A neutral vacant magnesium site (VMg) in B3 magnesium telluride (Mg-rich limit) was studied in ML-r2SCAN+rVV10, where its formation energy equals 4.6 eV. Within ML-r2SCAN+rVV10 with HSE06 band edges, a thallium(0001)/lithium tantalate (11−20) stack is found to have a Schottky barrier height for electrons of 0.9 eV. CsTa3S8 [P21/c] was studied in ML-r²SCAN, where its r2SCAN-BTE orientationally averaged lattice thermal conductivity at room temperature in the isotopically pure limit equals 1.1 W/mK. Within ML-r²SCAN, BaSc2Nb6I20 [C2/c] is found to have a r2SCAN high-frequency relative permittivity of 6.1. Within ML-r2SCAN+rVV10, the titanium nitride (110)–lead iodide monolayer interface is found to have a work per unit area to rigidly separate the interface of 1.6 J/m². Within ML-HSE06, orthorhombic TbTi2Te4 [Fdd2] (remark: 4f levels left out) is found to have an estimated band gap Eg of 0.7 eV. Within ML-r2SCAN+rVV10, silicon niobium hafnium oxide glass (Nb/(Si+Nb+Hf) = 0.37, Hf/(Si+Nb+Hf) = 0.07) (remark: a learned potential made the glass) is found to have an E of 61 GPa. Within ML-r2SCAN+rVV10, double-layer LuOI (remark: this method failed a lab check) is found to have a work of separation W_sep of 0.26 J/m².